Properties predicted by machine learning for known or invented materials.

When Ti4O5H6 (P21/m) is calculated with ML-r2SCAN, the bulk modulus is 105 GPa.
We ran ML-r²SCAN+U+rVV10 on CsTi2F7 (P21/m) (at a temperature of 300 K) and found that its isotopically pure lattice thermal conductivity is 1.58 W/(m K).